AlGaSb$_2$(110)/Er$_3$Si$_5$ interface by ML-DFT (r2SCAN) => interface energy 0.2 J/m²
ZnTe(001)/Ca$_2$In interface by ML-DFT (r2SCAN) => interface energy -1.8 J/m²
4H-SiC(000$\bar{1}$)/TiN interface by ML-DFT (r2SCAN) => interface energy 1.2 J/m²
InGaAs$_2$(001)/ZrIr$_3$ interface by ML-DFT (r2SCAN) => interface energy 0.7 J/m²
WC on Si(111) by ML-DFT (r2SCAN) => interface energy 2.3 J/m²
GaP(100)/Gd$_3$Si$_5$ interface by ML-DFT (r2SCAN) => interface energy -0.1 J/m²
ErS on AlN(0001) by ML-DFT (r2SCAN) => interface energy 1.2 J/m²
α-Ga$_2$O$_3$(0001)/Tl interface by ML-DFT (r2SCAN) => interface energy 1.1 J/m²
BeTe(001)/PtSn interface by ML-DFT (r2SCAN) => interface energy 0.9 J/m²
NiSb2 on Si(110) by ML-DFT (r2SCAN) => interface energy 0.6 J/m²
InP3 on AlGaSb2(001) by ML-DFT (r2SCAN) => interface energy 0.6 J/m²
InAlP$_2$(001)/ZrC interface by ML-DFT (r2SCAN) => interface energy 0.2 J/m²